Machine-learning estimates, not calculations

| crystal | space group | system | theory | migration barrier [eV] |
|---|---|---|---|---|
| bixbyite In2O3 | No. 206 | Mn_i diffusion, +4 charge state | ML-estimated r²SCAN | 1.39 |
| rutile TiO2 | No. 136 | I_i diffusion, +3 charge state | surrogate HSE06 | 1.5 |
| wurtzite BeO | No. 186 | migration of the S_O–V_O pair, +2 charge state | ML-HSE06 | 2.57 |
| polar orthorhombic HfO2 | No. 29 | migration of the N_O–V_O pair, +1 charge state | estimated r²SCAN | 1.32 |
| SiGe | F-43m | Ag migration by the interstitial mechanism, ordered zinc-blende, charge 0 | ML-predicted r²SCAN | 0.49 |
| MgO | - | migration of the P_O–V_O pair, -1 charge state | surrogate r²SCAN | 4.95 |
| rhombohedral TaLiO3 | No. 161 | Ag_i diffusion, neutral | ML-estimated r²SCAN | 1.2 |
| θ-Al2O3 | No. 12 | N_i diffusion, +1 charge state | ML-estimated r²SCAN | 1.23 |